Surrogate-model predictions for real and hypothetical materials (not simulated directly)

ML-r²SCAN run on TlPr₃N [Pm3̄m, #221], (310) face finished: surface energy = 1.12 J/m²